Estimates for ideal, clean interfaces

Within surrogate r2SCAN+rVV10, LaN(100)/InP(100) is found to have a work of interfacial separation of 1.2 J/m2. Within surrogate r2SCAN+rVV10, Fd-3m Bi2Ru2O7(111) on Fm-3m HfO2(111) (remark: this method failed a lab check: work of separation) is found to have a work of interfacial separation of 2.1 J/m2.